Surrogate-model predictions

monoclinic HfO2, B in place of one Hf atom next to substitutional Ti on the Hf sublattice / estimated HSE06 / binding energy in the neutral charge state 0.32 eV
4H-SiC, As at a site normally held by C and the Ge-on-C substitution on neighbouring sites / ML-HSE06 (remark: shallow levels aren't counted) / transition level above valence band (+2/+1) 0.16 eV